La5Pd5Zn2 [C2/m, monoclinic]
functional: ML-r2SCAN meta-GGA
plasma frequency: 2.73 eV

ZnHgInTe3 [I-42d, tetragonal]
functional: ML-r2SCAN+rVV10
B0: 41.4 GPa

MgSeTe (87.5% Te)/ZnTe interface on a (001) GaSb substrate
functional: ML-HSE06+SOC
remark: this method failed a lab check
band offset CBM(ZnTe) − CBM(MgSe0.125Te0.875): -0.16 eV

(SiO2)0.824(Y2O3)0.124(La2O3)0.053 glass
functional: ML-HSE06 hybrid DFT
remark: a learned potential made the glass
estimated band gap (tail states included): 5.85 eV

Se4H9CuClO3 [P1]
functional: ML-HSE06 hybrid DFT
estimated electronic band gap: 2.11 eV

Mn2NiCuGa2 [F-43m, cubic]
functional: ML-r2SCAN meta-GGA
estimated electronic band gap: 0.00 eV

amorphous Nb80Sc15Zr5 oxide
functional: ML-r2SCAN meta-GGA
remark: a learned potential made the glass
static dielectric constant: 22.8

LaAl0.5Ga0.5O3/KTaO3 interface on a (001) KTaO3 substrate
functional: an ML model of a dielectric-dependent hybrid+SOC
remark: this method failed a lab check
band offset VBM(LaAl0.5Ga0.5O3) − VBM(KTaO3): 0.20 eV

amorphous Ti40Ta31Bi20La9 oxide
functional: ML-r2SCAN+rVV10
remark: a learned potential made the glass
density: 6.64 g cm⁻³

PbMg15Te16 [Cmcm, orthorhombic]
functional: ML-GGA-PBEsol
B0: 37.8 GPa

amorphous NdScO3 on GaN
functional: ML-r2SCAN with hybrid band edges
remark: a learned potential made the glass; this method failed a lab check; 4f levels left out
conduction band offset (CBO, NdScO3 relative to GaN): 1.57 eV

crystalline W3Al/ZrO2 gate stack
functional: ML-r2SCAN meta-GGA
remark: a learned potential made the glass
work of adhesion Wad for rigid separation: 3.10 J/m²

YMg3Al3Ni4 [I4/mmm, tetragonal]
functional: ML-r2SCAN meta-GGA
plasma frequency: 4.22 eV

Tm2CdIn5 [Pbam, orthorhombic], (2 0 1) slab
functional: ML-r2SCAN meta-GGA
WF: 3.99 eV

Au3HfTa3O11 [R-3c, rhombohedral]
functional: ML-r2SCAN meta-GGA
direction-averaged coefficient of linear thermal expansion (CLTE) at 300 K: 3.8 10⁻⁶/K

Cmc21 HfGeTe4(010) on P63/mmc BaNiO3(10-10)
functional: ML-r2SCAN+rVV10
remark: this method failed a lab check
ideal work of separation (W_sep): 0.28 J/m²

Cu2SiO4 [P4/nmm, tetragonal]
functional: ML-r2SCANh
remark: without LO-TO splitting
highest-frequency Γ mode without LO–TO splitting: 1004 cm⁻¹

LaOCl(001)/Pb3O4(100) heterostructure
functional: ML-r2SCAN+rVV10 with HSE06 band edges
band offset VBM(LaOCl) − VBM(Pb3O4): -0.97 eV

La2Rh3Ca5 [Ibam], (100) surface
functional: ML-r2SCAN meta-GGA
γ_surf: 0.65 J/m²

spinel MnSc2S4, manganese–scandium anti-site defect pair, charge: 0
functional: ML-r2SCAN meta-GGA
site-exchange energy for two neighboring atoms: 1.05 eV

Hf4C2BiAs [P-6m2, hexagonal]
functional: ML-r2SCAN meta-GGA
ΔEf: -0.89 eV atom⁻¹

LaIn3O6 [Pmc21]
functional: ML-r2SCAN+rVV10
G: 60 GPa

amorphous Ta67Si33 oxynitride with 36% N
functional: ML-r2SCAN meta-GGA
remark: a learned potential made the glass
estimated band gap (tail states included): 2.42 eV

Ge11As6Te36Se47 glass (at.%)
functional: ML-r2SCAN+D3
remark: a learned potential made the glass
ΔE_form: 0.00 eV atom⁻¹